Estimates from a network trained on simulations (not simulated directly).

| Crystal | Space group | Case | Functional | Remark | Result |
|---|---|---|---|---|---|
| (-212) triclinic Sr2ZrTiGe2O10 surface | P-1, #2 | from the bulk band edges | ML-hybrid DFT (HSE06) | - | ionization energy 7.98 eV |
| tetragonal Mg3ZnSb2N6 | I-4m2, #119 | - | ML-r²SCAN+rVV10 | - | hole mass 1.54 m_e |
| trigonal bismuth bromide (BiBr3) | P-31m, #162 | - | ML-r²SCAN and r²SCAN+rVV10 | - | static dielectric constant 11.5 |
| rhombohedral strontium nickel fluoride SrNiF6 | R-3m, #166 | Se_F center | ML-r²SCAN with HSE06 band edges | further charges may be stable | transition level above valence band (+1/0) 2.24 eV |
| NiBr2(0001)/Ca2SiO4(100) interface | - | - | ML-r²SCAN+rVV10 | this method failed a lab check | work of separation 0.29 J/m² |
| orthorhombic Sm-Pt-Sn compound SmPtSn | Pnma, #62 | - | ML-DFT (PBEsol) | - | phonon-limited resistivity at 300 K 39.8 μΩ cm |
| NaNb13O33 | Pmmm | - | ML-DFT (r2SCAN) | - | estimated band gap 1.90 eV |
| trigonal Tl2Zr(PO4)2 | P-3, #147 | - | ML-hybrid DFT (HSE06) | - | electronic permittivity 3.13 |
| trigonal Ba2La7Zn8In2Au | P-3, #147 | - | ML-DFT (r2SCAN) | - | formation energy -0.41 eV per atom |
| monoclinic Ca-Rh-Ag-Sn compound Ca2Rh2Ag3Sn | Cm, #8 | - | ML-DFT (r2SCAN) | - | bulk modulus 80 GPa |
| triclinic Pd(O2)F2 | P-1, #2 | - | ML-hybrid DFT (HSE06) | - | electronic permittivity 4.61 |
| Pd(111)/1L WSi2N4 contact | - | - | ML-r²SCAN+rVV10 with HSE06 band edges | this method failed a lab check | electron barrier 1.34 eV |